1. cubic Cu3Au (100)/cubic ScSb (100) interface: ML-r²SCAN+rVV10 (remark: this method failed a lab check) work of separation per unit area 2.07 J/m^2
2. Al7Zn3Ag8Ge7 (P1, #1): ML-DFT-r2SCAN plasma energy 4.04 eV
3. Im-3m Nb(100) on Fm-3m HfN(100), fit 2: ML-r²SCAN+rVV10 (remark: this method failed a lab check) work of separation per unit area 3.42 J/m^2
4. HfAs2O7 (P21/c, #14), at 300 K: ML-DFT-r2SCAN isotope-pure lattice thermal conductivity (LTC) 1.63 W/(m·K)
5. β-In0.5Ga1.5O3/β-In0.25Ga1.75O3, pseudomorphic on β-Al0.25In0.25Ga1.5O3(−201): an ML model of a dielectric-dependent hybrid + SOC (remark: this method failed a lab check) valence band step from β-In0.25Ga1.75O3 to β-In0.5Ga1.5O3 0.16 eV
6. Sn3Te2Se3O15 (Cm): ML-r²SCAN+rVV10 formation energy -1.19 eV per atom
7. In0.125Al0.25Ga0.625N/In0.25Al0.75N on Al0.0625Ga0.9375N(0001): ML-HSE06 + SOC (remark: this method failed a lab check) conduction band step from In0.125Al0.25Ga0.625N to In0.25Al0.75N 0.16 eV
8. Nb2AgF9 (Ia-3, #206): ML-DFT-r2SCAN formation energy -3.00 eV per atom
9. Si0.25Ge0.75/Si0.71875Ge0.28125, pseudomorphic on Si0.25Ge0.75(001): ML-HSE06 + SOC (remark: this method failed a lab check) conduction band step from Si0.25Ge0.75 to Si0.71875Ge0.28125 -0.47 eV
10. ZrS3 (P21/m), P on S's site, in the growth that favours it most: ML-r²SCAN+rVV10 with HSE06 band edges (remark: further charges may be stable) energy of defect formation with the Fermi level at the gap centre 1.63 eV
11. Rb2Ni2O3 (P21/m): ML-DFT-HSE06 predicted band gap 3.21 eV
12. DyYLu14O24 (P-1, #2): ML-DFT-r2SCAN ion-clamped dielectric constant 3.88